Surrogate-model predictions for known or invented materials (not simulated directly).

[ML-HSE06 + SOC] junction between Al0.0625Ga0.9375As0.4375P0.5625 and ZnSe0.375Te0.625 on a (001) InP substrate (remark: this method failed a lab check): VBO (first layer − the second layer) = 0.23 eV
[ML-HSE06 + SOC] Al0.25Ga0.75As0.375P0.625/Al0.6875Ga0.3125As0.125P0.875 on GaAs(001) (remark: this method failed a lab check): VBO (first layer − the second layer) = 0.34 eV
[ML-HSE06 + SOC] junction between Al0.5625Ga0.4375As and Ge on a (001) AlAs0.75P0.25 substrate (remark: this method failed a lab check): VBO (first layer − the second layer) = -0.97 eV
[ML-HSE06 + SOC] junction between In0.125Al0.375Ga0.5N and Al0.375Ga0.625N on a (0001) ZnO substrate (remark: this method failed a lab check): VBO (first layer − the second layer) = 0.04 eV
[ML-HSE06 + SOC] junction between Al0.375Ga0.625As and In0.5Al0.125Ga0.375As on a (001) InP substrate (remark: this method failed a lab check): VBO (first layer − the second layer) = 0.04 eV
[ML-HSE06 + SOC] In0.625Ga0.375As/In0.625Al0.375As0.875P0.125 on InAs(001) (remark: this method failed a lab check): VBO (first layer − the second layer) = 0.21 eV
[ML-HSE06 + SOC] junction between In0.25Ga0.75As0.4375P0.5625 and Si0.71875Ge0.28125 on a (110) GaAs substrate (remark: this method failed a lab check): VBO (first layer − the second layer) = -0.29 eV
[ML-HSE06 + SOC] junction between In0.75Ga0.25P and GaAs0.0625Sb0.9375 on a (001) In0.875Al0.125As substrate (remark: this method failed a lab check): VBO (first layer − the second layer) = -0.81 eV
[ML-HSE06 + SOC] junction between AlAs0.375Sb0.625 and Al0.8125Ga0.1875Sb on a (001) GaSb substrate (remark: this method failed a lab check): VBO (first layer − the second layer) = -0.22 eV
[ML-HSE06 + SOC] Ge/In0.25Al0.75As0.375P0.625 on Si(001) (remark: this method failed a lab check): VBO (first layer − the second layer) = 1.30 eV
[ML-HSE06 + SOC] junction between Ge and ZnSe0.375Te0.625 on a (001) Si substrate (remark: this method failed a lab check): VBO (first layer − the second layer) = 0.65 eV
[ML-HSE06 + SOC] Ge0.9375Sn0.0625/Cd0.375Mg0.625S0.75Se0.25 on In0.5Al0.5As(001) (remark: this method failed a lab check): VBO (first layer − the second layer) = 2.30 eV
[ML-HSE06 + SOC] junction between Ge and In0.375Al0.625P on a (001) Si0.03Ge0.97 substrate (remark: this method failed a lab check): VBO (first layer − the second layer) = 1.34 eV
[ML-HSE06 + SOC] Zn0.75Mg0.25Se0.25Te0.75/In0.1875Al0.8125Sb on InAs(001) (remark: this method failed a lab check): VBO (first layer − the second layer) = -0.84 eV
[ML-HSE06 + SOC] CdSe0.125Te0.875/CdS0.3125Te0.6875 on MgS0.125Te0.875(001) (remark: this method failed a lab check): VBO (first layer − the second layer) = 0.19 eV
[ML-HSE06 + SOC] junction between In0.4375Al0.4375Ga0.125As and AlAs0.8125P0.1875 on a (001) InP substrate (remark: this method failed a lab check): VBO (first layer − the second layer) = 0.19 eV
[ML-HSE06 + SOC] MgS0.75Se0.125Te0.125/Si0.21875Ge0.78125 on Zn0.625Cd0.375Se(001) (remark: this method failed a lab check): VBO (first layer − the second layer) = -2.04 eV
[ML-HSE06 + SOC] junction between Al0.125Ga0.875As and In0.3125Ga0.6875As0.5P0.5 on a (001) InP substrate (remark: this method failed a lab check): VBO (first layer − the second layer) = 0.14 eV
[ML-HSE06 + SOC] junction between AlSb and In0.25Al0.75As0.375P0.625 on a (001) InP substrate (remark: this method failed a lab check): VBO (first layer − the second layer) = 0.91 eV
[ML-HSE06 + SOC] junction between In0.9375Ga0.0625As and Al0.4375Ga0.5625As0.5Sb0.5 on a (110) Hg0.375Mg0.625S substrate (remark: this method failed a lab check): VBO (first layer − the second layer) = -0.07 eV
[ML-HSE06 + SOC] junction between In0.125Ga0.875As0.1875Sb0.8125 and AlAs0.125Sb0.875 on a (001) GaSb substrate (remark: this method failed a lab check): VBO (first layer − the second layer) = 0.46 eV
[ML-HSE06 + SOC] junction between Hg0.5Cd0.5Te and Cd0.75Mg0.25Te on a (001) CdTe substrate (remark: this method failed a lab check): VBO (first layer − the second layer) = 0.40 eV
[ML-HSE06 + SOC] junction between ZnSe and Si0.1875Ge0.71875Sn0.09375 on a (001) Si0.71875Ge0.28125 substrate (remark: this method failed a lab check): VBO (first layer − the second layer) = -1.55 eV
[ML-HSE06 + SOC] junction between CdS0.625Te0.375 and In0.0625Al0.0625Ga0.875Sb on a (001) Zn0.125Cd0.875Se substrate (remark: this method failed a lab check): VBO (first layer − the second layer) = -1.17 eV
[ML-HSE06 + SOC] junction between Al0.8125Ga0.1875N and Mg0.0625Zn0.9375O on a (0001) GaN substrate (remark: this method failed a lab check): VBO (first layer − the second layer) = -0.48 eV
[ML-HSE06 + SOC] junction between Hg0.5Zn0.5S0.4375Te0.5625 and Al0.5625Ga0.4375Sb on a (001) GaSb substrate (remark: this method failed a lab check): VBO (first layer − the second layer) = -0.49 eV
[ML-HSE06 + SOC] junction between GaAs0.0625Sb0.9375 and AlSb on a (001) AlSb substrate (remark: this method failed a lab check): VBO (first layer − the second layer) = 0.51 eV
[ML-HSE06 + SOC] In0.4375Ga0.5625Sb/AlAs0.0625Sb0.9375 on InAs(001) (remark: this method failed a lab check): VBO (first layer − the second layer) = 0.63 eV
[ML-HSE06 + SOC] junction between GaAs0.625P0.375 and In0.375Ga0.625As on a (001) AlP substrate (remark: this method failed a lab check): VBO (first layer − the second layer) = -0.40 eV
[ML-HSE06 + SOC] junction between In0.5625Al0.4375P and Si0.75Ge0.25 on a (001) Si0.375Ge0.625 substrate (remark: this method failed a lab check): VBO (first layer − the second layer) = -0.56 eV
[ML-HSE06 + SOC] junction between In0.125Ga0.875As0.6875P0.3125 and Hg0.625Zn0.25Mg0.125S on a (001) InP substrate (remark: this method failed a lab check): VBO (first layer − the second layer) = 0.87 eV
[ML-HSE06 + SOC] junction between Si0.75Ge0.25 and AlAs0.5P0.5 on a (001) GaAs substrate (remark: this method failed a lab check): VBO (first layer − the second layer) = 0.77 eV